Estimates from a network trained on simulations for known or invented materials (not first-principles results):

Bi on Sb's site in Ca2ScSbO6 (P21/c) was studied in ML-DFT-HSE06 (remark: further charges may be stable), where its E(−/0) - E_VBM equals 2.23 eV.
a monoclinic Ba2PtS(10-2) slab (P21/m) was studied in ML-DFT-r2SCAN, where its γ_surf equals 0.45 J m⁻².